Surrogate-model predictions

At the ML-predicted HSE06 level, the V_O-Li_i pair in low quartz (SiO2) shows a binding energy of the 0 complex of 1.42 eV.
According to ML-HSE06, one As atom in place of a host N atom with a single S atom replacing N as its nearest neighbour in wurtzite AlN has a binding energy (positive if they attract) (between neutral defects) of 0.08 eV.